RbCdRhCl6 (space group P312) | ML-r2SCAN meta-GGA | r²SCAN energy gap without spin-orbit interaction 2.3 eV